Estimated by a model fitted to DFT

1. P-3m1 PtTe2(0001) on P6422 TaSi2(0001): ML-r2SCAN+rVV10 work of separation 1.2 J/m2
2. SiTe2(10-10) with a LaSn3(110) overlayer: ML-r2SCAN+rVV10 work of separation 1.1 J/m2
3. Sc2S3(001) with a RbO(011) overlayer: ML-r2SCAN+rVV10 work of separation 0.7 J/m2
4. Ir(111)/B-terminated MgB2(10−14) (aluminium diboride structure) stack: ML-r2SCAN+rVV10 (remark: this method has passed no lab check, and failed one on pairs that react) work of separation 3.6 J/m2
5. Ru2Si(010) with a ThN(100) overlayer: ML-r2SCAN+rVV10 work of separation 2.9 J/m2
6. BaF2(111) with a CuS(0001) overlayer: ML-r2SCAN+rVV10 (remark: this method failed a lab check: work of separation) work of separation 0.5 J/m2
7. MgAg(110) with a CuAl2(110) overlayer: ML-r2SCAN+rVV10 work of separation 2 J/m2
8. Mg(0001)/IrO2(110) (rutile structure) stack: ML-r2SCAN+rVV10 (remark: this method has passed no lab check, and failed one on pairs that react) work of separation 3.6 J/m2
9. hexagonal CdS(11-20) with a VNi3(001) overlayer: ML-r2SCAN+rVV10 (remark: this method failed a lab check: work of separation) work of separation 2.3 J/m2
10. AlInAs2(001) [zincblende (100)] with a cubic ZnS(100) overlayer: ML-r2SCAN+rVV10 work of separation 0.8 J/m2
11. Fm-3m Rh2P(110) on Fm-3m NaCl(100): ML-r2SCAN+rVV10 (remark: this method failed a lab check: work of separation) work of separation 0.4 J/m2
12. Fm-3m TiC(100) on P4/nmm SrHCl(001): ML-r2SCAN+rVV10 (remark: this method failed a lab check: work of separation) work of separation 0.3 J/m2